Rough figures, taken from calculations and perturbed at random.

Approximate HSE06 | the oxygen-oxygen pair (O_{P}–O_{P}) in GaP (gallium phosphide) | metastable (+/2+) thermodynamic transition level below the conduction band edge | 1.31 eV
The short answer is that the approximate HSE06 metastable (4+/5+) thermodynamic transition level below the conduction band edge for the tungsten-sulfur pair (W_{Hf}–S_{O}) in monoclinic hafnium oxide (remark: a level of S_O–W_Hf may be missing) is 5.65 eV.
The approximate HSE06 data give the metastable (+/2+) thermodynamic transition level below the conduction band edge for the nitrogen-hafnium pair (N_{O}–Hf_{Zr}) in monoclinic zirconia as 2.97 eV.
Question: For the zinc-nitrogen pair (Zn_{Ga}–N_{O}) in monoclinic InGaZnO4 (IGZO) (P2/m, ordered alloy) (remark: the host may rearrange around N_O–Zn_Ga(+2)), what is the metastable (+/2+) thermodynamic transition level below the conduction band edge in approximate HSE06? Answer: 1.30 eV.
With approximate HSE06, the metastable (+/2+) thermodynamic transition level below the conduction band edge for the oxygen-zirconium pair (O_{i}–Zr_{Hf}) in baddeleyite-type hafnium oxide is about 5.19 eV.
In this work, the metastable (0/+) thermodynamic transition level below the conduction band edge for the vacancy-silicon pair (v_{As}–Si_{Ga}) in GaAs (gallium arsenide) (remark: Si_Ga–v_As can rearrange into a lower defect) at the approximate HSE06 level is 0.92 eV.
The table lists the approximate HSE06 metastable (-/0) thermodynamic transition level below the conduction band edge for the strontium-fluorine pair (Sr_{Hf}–F_{O}) in monoclinic ordered Hf0.5Zr0.5O2 (Pc, ordered alloy) as about 4.70 eV.
Modelling the vacancy-magnesium pair (v_{O}–Mg_{Ti}) in tetragonal strontium titanate (remark: sensitive to the host's soft mode; the perfect host can distort, which the reference lacks; the host may rearrange around Mg_Ti–v_O(+2)) with approximate HSE06, one finds that the metastable (+/2+) thermodynamic transition level below the conduction band edge is about 2.8 eV.
[approximate HSE06] The metastable (+/2+) thermodynamic transition level below the conduction band edge for the nitrogen-fluorine pair (N_{i}–F_{O}) in monoclinic hafnium oxide (remark: F_O–N_i can rearrange into a lower defect) is 3.77 eV.
Turning to the tantalum-carbon pair (Ta_{Zr}–C_{O}) in m-zirconia, the approximate HSE06 metastable (5+/6+) thermodynamic transition level below the conduction band edge amounts to about 4.4 eV.
In the case of the oxygen-fluorine pair (O_{i}–F_{O}) in monoclinic ordered Hf0.5Zr0.5O2 (Pc, ordered alloy) (remark: the host may rearrange around F_O–O_i(0); F_O–O_i(-1) has rearranged away from the named sites), the metastable (-/0) thermodynamic transition level below the conduction band edge from approximate HSE06 is about 4.3 eV.
What does approximate HSE06 give for the metastable (-/0) thermodynamic transition level below the conduction band edge of the lanthanum-lanthanum pair (La_{Zr}–La_{Hf}) in monoclinic ordered Hf0.5Zr0.5O2 (Pc, ordered alloy)? 4.19 eV.
Our approximate HSE06 estimate of the metastable (-/0) thermodynamic transition level below the conduction band edge for the hydrogen-silicon pair (H_{i}–Si_{Hf}) in monoclinic hafnium oxide (P21/c) is 3.32 eV.
Result for In on Ga's site next to interstitial H in wurtzite GaN (P63mc), approximate HSE06 level, metastable (-/0) thermodynamic transition level below the conduction band edge: 1.07 eV.
Property: metastable (0/+) thermodynamic transition level below the conduction band edge; system: Si on Ge's site next to a vacancy of O in alpha-quartz GeO2 (P3121); approximate HSE06 value: 3.24 eV.
Next is the tantalum-nitrogen pair (Ta_{Hf}–N_{O}) in polar orthorhombic hafnium oxide (Pca21) (remark: some electrons of N_O–Ta_Hf(-3) may be the host's own), where approximate HSE06 puts the metastable (3-/2-) thermodynamic transition level below the conduction band edge at about 0.7 eV.
Entry for Al on Zr's site next to N on O's site in monoclinic ZrO2 (P21/c): approximate HSE06 metastable (2-/-) thermodynamic transition level below the conduction band edge = about 2.20 eV.
For the strontium-fluorine pair (Sr_{Hf}–F_{O}) in monoclinic ordered Hf0.5Zr0.5O2 (Pc, ordered alloy), approximate HSE06 gives the metastable (2-/-) thermodynamic transition level below the conduction band edge as -0.14 eV.
